Properties predicted by machine learning for possibly hypothetical materials (not calculations).

LaY on amorphous HfO2 by ML-r²SCAN (remark: a learned potential made the glass) -> unrelaxed work of separation 3.4 J m-2
ScY–a-ZrO2 interface by ML-r²SCAN (remark: a learned potential made the glass) -> unrelaxed work of separation 5.0 J m-2
AlNb on amorphous ZrO2 by ML-r²SCAN (remark: a learned potential made the glass) -> unrelaxed work of separation 2.3 J m-2
Ag3Pt–a-HfO2 interface by ML-r²SCAN (remark: a learned potential made the glass) -> unrelaxed work of separation 0.7 J m-2